Learned estimates of DFT results:

NiCo4Ga (P3m1) by ML-DFT-r2SCAN => heat of formation -0.07 eV/atom